Surrogate-model predictions

{"compound": "theta-aluminum oxide", "system": "vacancy-vacancy pair (VAl–VAl)", "method": "surrogate HSE06", "binding energy E_b for (V_Al–V_Al)^+2 formed from V_Al^+1 + V_Al^+1 (isolated defects minus complex) [eV]": 0.38}
{"compound": "zinc-blende aluminum arsenide", "space_group": "F-43m", "system": "migration of the carbon interstitial, charge state +2", "method": "estimated HSE06", "migration barrier [eV]": 1.01}
{"compound": "monoclinic zirconium dioxide", "system": "carbon-rhenium pair (CO–ReZr)", "method": "ML-predicted HSE06", "remark": "shallow levels aren't counted", "E(-1/-2) - E_VBM [eV]": 4.59}
{"compound": "2H-tungsten disulphide", "space_group": "P63/mmc", "system": "silicon-silicon pair (SiS–SiS)", "method": "ML-estimated HSE06", "binding energy E_b for (Si_S–Si_S)^-2 formed from Si_S^-1 + Si_S^-1 (isolated defects minus complex) [eV]": 0.46}
{"compound": "bixbyite indium(III) oxide", "space_group": "Ia-3", "system": "tungsten-manganese pair (W_In–Mn_i)", "method": "estimated HSE06", "binding energy E_b for (W_In–Mn_i)^+4 formed from W_In^+3 + Mn_i^+1 (isolated defects minus complex) [eV]": -0.92}
{"compound": "sinoite (disilicon dinitride oxide)", "system": "arsenic-phosphorus pair (AsN–PSi)", "method": "ML-HSE06", "binding energy E_b for Fermi level at the valence band maximum (isolated defects minus complex) [eV]": -0.67}
{"compound": "c-boron arsenide", "system": "beryllium-gallium pair (BeB–GaAs)", "method": "ML-predicted HSE06", "binding energy E_b for Fermi level in the middle of the gap (isolated defects minus complex) [eV]": -0.38}
{"compound": "InGaZnO4", "space_group": "P2/m", "system": "Se on O's site next to interstitial Na, an ordered alloy", "method": "ML-HSE06", "remark": "shallow levels aren't counted", "E(+2/+1) - E_VBM [eV]": 0.57}
{"compound": "zinc-blende gallium(III) arsenide", "space_group": "F-43m", "system": "migration of the tantalum interstitial, charge state 0", "method": "surrogate r2SCAN", "migration barrier [eV]": 1.61}
{"compound": "hexagonal La2O3", "space_group": "P-3m1", "system": "Re on La's site next to interstitial H", "method": "ML-HSE06", "remark": "shallow levels aren't counted", "E(+3/+1) - E_VBM [eV]": 2.87}
{"compound": "monoclinic hafnia", "space_group": "P21/c", "system": "migration of the nitrogen interstitial, charge state +3", "method": "ML-estimated r2SCAN", "migration barrier [eV]": 1.93}
{"compound": "α-quartz silicon dioxide", "system": "niobium-copper pair (Nb_Si–Cu_i)", "method": "surrogate HSE06", "binding energy E_b for (Nb_Si–Cu_i)^+2 formed from Nb_Si^+1 + Cu_i^+1 (isolated defects minus complex) [eV]": -0.76}
{"compound": "wurtzite gallium(III) nitride", "system": "tin-carbon pair (Sn_Ga–C_i)", "method": "estimated HSE06", "binding energy E_b for (Sn_Ga–C_i)^0 formed from Sn_Ga^+1 + C_i^-1 (isolated defects minus complex) [eV]": 0.63}
{"compound": "zinc-blende cadmium telluride", "system": "carbon-tin pair (CTe–SnCd)", "method": "ML-estimated HSE06", "binding energy E_b for (C_Te–Sn_Cd)^0 formed from C_Te^-2 + Sn_Cd^+2 (isolated defects minus complex) [eV]": 1.61}
{"compound": "diamond-cubic carbon", "space_group": "Fd-3m", "system": "migration of the gallium interstitial, charge state 0", "method": "estimated r2SCAN", "migration barrier [eV]": 2.97}
{"compound": "diamond cubic silicon", "space_group": "Fd-3m", "system": "chlorine-copper pair (Cl_Si–Cu_i)", "method": "surrogate HSE06", "binding energy E_b for (Cl_Si–Cu_i)^0 formed from Cl_Si^0 + Cu_i^0 (isolated defects minus complex) [eV]": 1.44}
{"compound": "zircon-type ZrSiO4", "space_group": "I41/amd", "system": "migration of the tantalum interstitial, charge state +2", "method": "estimated HSE06", "migration barrier [eV]": 0.55}
{"compound": "cubic Sc2O3", "space_group": "Ia-3", "system": "Mg on Sc's site next to interstitial F", "method": "ML-HSE06", "remark": "shallow levels aren't counted", "E(-1/-2) - E_VBM [eV]": 1.68}
{"compound": "4H-silicon carbide", "space_group": "P63mc", "system": "migration of the N_C–V_C pair, charge state -3", "method": "surrogate r2SCAN", "migration barrier [eV]": 3.66}
{"compound": "wurtzite zinc(II) oxide", "space_group": "P63mc", "system": "migration of the hydrogen interstitial, charge state -1", "method": "estimated r2SCAN", "migration barrier [eV]": 1.12}
{"compound": "BN (boron nitride)", "space_group": "F-43m", "system": "sulfur-nitrogen pair (S_N–N_i)", "method": "ML-predicted HSE06", "remark": "shallow levels aren't counted", "E(+1/0) - E_VBM [eV]": 1.5}
{"compound": "beta-silicon nitride", "system": "lanthanum-scandium pair (LaSi–ScSi)", "method": "surrogate HSE06", "binding energy E_b for neutral pair from neutral constituents (isolated defects minus complex) [eV]": 0.82}
{"compound": "diamond-cubic Ge", "space_group": "Fd-3m", "system": "Te on Ge's site next to interstitial O", "method": "ML-HSE06", "binding energy E_b for (Te_Ge–O_i)^+2 formed from Te_Ge^+2 + O_i^0 (isolated defects minus complex) [eV]": 0.11}
{"compound": "CuAu-type In0.5Ga0.5As", "system": "aluminum-scandium pair (AlGa–ScIn), chemically ordered alloy", "method": "surrogate HSE06", "binding energy E_b for Fermi level in the middle of the gap (isolated defects minus complex) [eV]": -0.04}
{"compound": "tetragonal germania", "system": "niobium-tin pair (NbGe–SnGe)", "method": "estimated HSE06", "binding energy E_b for Fermi level at the valence band maximum (isolated defects minus complex) [eV]": 0.04}
{"compound": "zinc-blende ZnS", "system": "silicon-tungsten pair (SiS–WZn)", "method": "ML-estimated HSE06", "remark": "shallow levels aren't counted", "E(-1/-2) - E_VBM [eV]": 3.14}
{"compound": "monoclinic gallium(III) oxide", "system": "lithium-fluorine pair (Li_Ga–F_i)", "method": "estimated HSE06", "remark": "shallow levels aren't counted", "E(0/-1) - E_VBM [eV]": 1.49}
{"compound": "zinc-blende gallium antimonide", "system": "tin-vacancy pair (SnGa–VGa)", "method": "ML-estimated HSE06", "binding energy E_b for (Sn_Ga–V_Ga)^-2 formed from Sn_Ga^+1 + V_Ga^-3 (isolated defects minus complex) [eV]": 0.73}
{"compound": "zinc-blende InP", "space_group": "F-43m", "system": "Mo on In's site next to Ta on In's site", "method": "estimated HSE06", "binding energy E_b for (Mo_In–Ta_In)^+3 formed from Mo_In^+1 + Ta_In^+2 (isolated defects minus complex) [eV]": -0.38}
{"compound": "ordered Hf0.5Zr0.5O2", "space_group": "Pc", "system": "lithium-strontium pair (LiHf–SrHf), chemically ordered alloy", "method": "ML-estimated HSE06", "binding energy E_b for (Li_Hf–Sr_Hf)^-1 formed from Li_Hf^-1 + Sr_Hf^0 (isolated defects minus complex) [eV]": 1.67}
{"compound": "hafnon (hafnium orthosilicate)", "system": "aluminum-sodium pair (AlSi–NaSi)", "method": "ML-estimated HSE06", "remark": "shallow levels aren't counted", "E_CBM - E(+2/+1) [eV]": 7}
{"compound": "periclase (magnesia)", "system": "germanium-titanium pair (GeMg–TiMg)", "method": "ML-estimated HSE06", "binding energy E_b for (Ge_Mg–Ti_Mg)^+1 formed from Ge_Mg^0 + Ti_Mg^+1 (isolated defects minus complex) [eV]": 0.35}